# Estimates from a network trained on simulations for possibly hypothetical materials

SrZnAsF [P4/nmm], Li_Sr defect by ML-DD-RSH-CAM (remark: further charges may be stable) → acceptor ionization energy (0/-) 0.03 eV